Estimated by a model fitted to DFT

beta-Ga2O3 (C2/m), Ge on Ga's site next to interstitial Cr by ML-estimated HSE06 → binding energy (positive if they attract) (Ge_Ga(+1) + Cr_i(+2) → Ge_Ga–Cr_i(+3)) -0.78 eV